Predictions of a model fitted to DFT for known or invented materials (not simulated directly)

Crystal & Space group & Functional & Mean phonon frequency [cm-1] \\
\hline
SrH4V2O4 & C2/c & ML-r2SCAN+rVV10 & 701 \\
LiFr2PO4 & Cmc21 & ML-r2SCAN meta-GGA & 372 \\
AgCdScCl6 & P-31c & ML-r2SCAN+rVV10 & 156 \\
SrFe2Se3 & Pmc21 & ML-r2SCAN+rVV10 & 147 \\
InRb3Cs2Br6 & Pmc21 & ML-r2SCAN+rVV10 & 69.6 \\
AlInMnTe4 & I-4 & ML-r2SCAN+rVV10 & 135 \\
HfEr2S5 & Pnma & ML-r2SCAN meta-GGA & 200 \\
InScY2S6 & R3 & ML-r2SCAN meta-GGA & 193 \\
Ca4GaSe8 & F-43m & ML-r2SCAN meta-GGA & 139 \\
TiZr2Ba3O9 & P-3m1 & ML-r2SCAN meta-GGA & 289 \\
LaKSe2 & R-3m & ML-r2SCAN+rVV10 & 117 \\
Mo3Bi2O12 & Pbcn & ML-r2SCAN meta-GGA & 352 \\
CrTeS4 & P2/m & ML-r2SCAN+rVV10 & 221 \\
Os7Al2Ti12CN & Fm-3m & ML-r2SCAN meta-GGA & 240 \\
Ta2ZnSr3O9 & P-3m1 & ML-r2SCAN meta-GGA & 304 \\
Rb2KMnC6N6 & P21/c & ML-r2SCAN meta-GGA & 470 \\
Ba2SiO8H8 & P21/c & ML-r2SCAN meta-GGA & 908 \\
Nb2Dy3Sm3O14 & P-1 & ML-r2SCAN meta-GGA & 327 \\
Sc5Mg3 & P63/mcm & ML-r2SCAN meta-GGA & 169 \\
FeCoLi3S4 & P1 & ML-r2SCAN meta-GGA & 246 \\
IrSi64 & R-3m & ML-r2SCAN meta-GGA & 323 \\
SnCaAg2Se4 & I-4 & ML-r2SCAN+rVV10 & 123 \\
HfSiS & P4/nmm & ML-r2SCAN meta-GGA & 246 \\
SrLa4Zr3TeRhO18 & P312 & ML-r2SCAN meta-GGA & 321 \\
ScSb2S4 & Imma & ML-r2SCAN meta-GGA & 168 \\
SrIn3SiSb3Se12 & P-1 & ML-r2SCAN+rVV10 & 136 \\
SnCrSc2AsO8 & Pmc21 & ML-r2SCAN meta-GGA & 384 \\
RuTi15S32 & P4/mmm & ML-r2SCAN+rVV10 & 240 \\
Ni2CaS4 & P21/c & ML-r2SCAN+U & 233 \\
Pt7Pd3Mo2Mg6 & P-3m1 & ML-r2SCAN meta-GGA & 167 \\
C12H16AgBF4Cl4O2 & P-4 & ML-r2SCAN+rVV10 & 1008 \\
BiAgCs2F6 & Fm-3m & ML-r2SCAN meta-GGA & 138 \\